ML-r2SCAN+rVV10 gives glassy Sb0.46Se0.33Te0.21 (remark: a learned potential made the glass) a density of 5.58 g/cm³.